Values estimated by a neural network for real and hypothetical materials (not first-principles results):

formula & theory & interface energy [J/m²] \\
\hline
ZnO (10-10)/NbRh interface & ML-r²SCAN & 0.28 \\
GaN (10-10)/Ti3Rh5 interface & ML-r²SCAN & 1.26 \\
CdZnTe2 (001)/Pt2Ga3 interface & ML-r²SCAN & 0.75 \\
MoNi3 on BeTe(110) & ML-r²SCAN & 1.32 \\
VPt on CdS(000-1) & ML-r²SCAN & 0.67 \\
HfGe2 on 6H-SiC(0001) & ML-r²SCAN & 1.50 \\
In2AsP (001)/NbN interface & ML-r²SCAN & 0.51 \\
β-Ga2O3 (100)/Pt3In interface & ML-r²SCAN & 1.51 \\